Ag5SbSe4 (Cmc21), neutral Ag vacancy, Ag-rich / ML-r2SCAN+rVV10 / E<sub>form</sub>: 0.31 eV
strontium calcium gallium oxide (SrCaGa<sub>4</sub>O<sub>8</sub>) (P2<sub>1</sub>/c, no. 14), V<sub>O</sub><sup>×</sup> defect, μ_O at the O-rich limit / ML-DFT-r2SCAN / E<sub>form</sub>: 4.04 eV